NpRh2Tl2S6 (C2/m), missing Np atom
functional: ML-r²SCAN with HSE06 band edges
remark: further charges may be stable
acceptor ionization energy (-/0): 0.44 eV

AuPt2Sr4 (R-3m)
functional: ML-DFT (r2SCAN)
shear modulus of elasticity: 18.4 GPa

Ni3O8 (C2/m)
functional: ML-DFT (r2SCAN)
ΔH_f: -0.47 eV per atom

Ru3Mo10Ca3N27 (P4mm)
functional: ML-DFT (r2SCAN)
Drude plasma energy ħΩ_p: 1.52 eV

Pt3Pd/ZrO2, with 7 interfacial O atoms per nm²
functional: ML-DFT (r2SCAN)
remark: a learned potential made the glass; this method failed a lab check
effective work function of the metal on the dielectric: 6.18 eV

1T-TaSe2/MoTe2 monolayer
functional: ML-r²SCAN+rVV10
work per unit area to rigidly separate the interface: 0.33 J m⁻²

glassy Y4Si
functional: ML-r²SCAN with HSE06's shift
remark: a learned potential made the glass; this method failed a lab check
estimated Tauc gap: 2.33 eV

ordered Mg0.75Cd0.25O (P-43m)
functional: ML-DD-r²SCANH with spin-orbit coupling
estimated bandgap: 5.08 eV

W3V/ZrO2
functional: ML-DFT (r2SCAN)
remark: a learned potential made the glass
unrelaxed W_ad: 3.32 J m⁻²

MnPb2O4 (P-42_1c)
functional: ML-hybrid DFT (HSE06)
estimated bandgap: 2.45 eV

ITZO glass (Sn:In:Zn = 37:34:29)
functional: ML-r²SCAN+rVV10
remark: a learned potential made the glass
modulus of elasticity in tension: 113 GPa

C3P3F3 (C2/c)
functional: ML-r²SCAN+D4
shear modulus of elasticity: 11.4 GPa

MoZnN2 (P1)
functional: ML-DFT (r2SCAN)
hole effective mass m_h*: 0.69 m₀

elemental rhodium (Rh), dilute Pt dopant
functional: ML-DFT (r2SCAN)
enthalpy of solution from the pure element: -0.08 eV

LaSeF(10-10) covered by Cu(110)
functional: ML-r²SCAN+rVV10 with HSE06 band edges
remark: this method failed a lab check
n-type Schottky barrier: 0.49 eV

(11-20)-oriented CuY3SiO7 surface (P6_3), from the bulk band edges
functional: ML-hybrid DFT (HSE06)
valence band maximum below the vacuum level: 4.16 eV

CdBeRaO3 (Pbam)
functional: ML-DFT (r2SCAN)
shear modulus of elasticity: 40.2 GPa

glassy tantalum-zirconium-silicon-boron (52 at.% Ta, 19 at.% Zr, 11 at.% Si and 18 at.% B)
functional: ML-DFT (r2SCAN)
remark: a learned potential made the glass
mass density (ρ): 11.72 g/cc

HfTi2V5Zn4 (Amm2)
functional: ML-DFT (r2SCAN)
incompressibility: 117 GPa

ZnS(001)–Nb3Rh interface
functional: ML-DFT (r2SCAN)
interfacial energy: 0.58 J m⁻²

bilayer SnBi2S4
functional: ML-r²SCAN+rVV10
remark: this method failed a lab check
separation energy per unit area: 0.280 J m⁻²

(0001)-oriented NiFrI3 surface (P6_3/mmc), from the bulk band edges
functional: ML-hybrid DFT (HSE06)
valence band maximum below the vacuum level: 5.85 eV

Na2PH (Cmcm)
functional: ML-DFT (r2SCAN)
ε_s: 11.2

Ca7Zr(BO3)6 (R-3), neutral Ca vacancy, Ca-rich
functional: ML-DFT (r2SCAN)
formation energy E_f: 10.00 eV